# A fitted model's guesses for materials that may not exist (not first-principles results)

At the ML-r²SCAN with spin–orbit coupling level, cubic Si3P2H6 [No. 199] shows a hole-band spin splitting of 0.0 meV.

At the ML-r²SCAN with spin–orbit coupling level, orthorhombic K4AuBr3 [No. 65] shows a hole-band spin splitting of 0.0 meV.

According to ML-r²SCAN with spin–orbit coupling, rhombohedral thallium(I) iodate [No. 146] has a hole-band spin splitting of 26.5 meV.

According to ML-r²SCAN with spin–orbit coupling, monoclinic RaLaReN4 [No. 11] has a hole-band spin splitting of 0.0 meV.

At the ML-r²SCAN with spin–orbit coupling level, monoclinic Ge2H10PtN2O10Cr2 [No. 15] shows a hole-band spin splitting of 0.0 meV.

At the ML-r²SCAN with spin–orbit coupling level, trigonal Sc3TeCl7 [No. 156] shows a hole-band spin splitting of 3.7 meV.

At the ML-r²SCAN with spin–orbit coupling level, monoclinic RbCaCuF4 [No. 11] shows a hole-band spin splitting of 0.0 meV.

At the ML-r²SCAN with spin–orbit coupling level, CuNb4O10 [P1] shows a hole-band spin splitting of 6.6 meV.

According to ML-r²SCAN with spin–orbit coupling, trigonal LiGaSiF6 [No. 149] has a hole-band spin splitting of 0.1 meV.

According to ML-r²SCAN with spin–orbit coupling, RbLiCdBr4 [P21/m] has a hole-band spin splitting of 0.0 meV.

At the ML-r²SCAN with spin–orbit coupling level, orthorhombic RbTl2Br3 [No. 71] shows a hole-band spin splitting of 0.0 meV.

According to ML-r²SCAN with spin–orbit coupling, tetragonal ScNaPF [No. 129] has a hole-band spin splitting of 0.0 meV.